Properties predicted by machine learning for possibly hypothetical materials

With ML-PBEsol, we obtain for orthorhombic Zr3TlC(1 3 0) surface (Cmcm) a specific surface energy of 1.79 J/m^2.
Calculations on triclinic Cs4SrSn3Se9(1 0 0) surface (P-1) with ML-r2SCAN+rVV10 yield a specific surface energy of 0.25 J/m^2.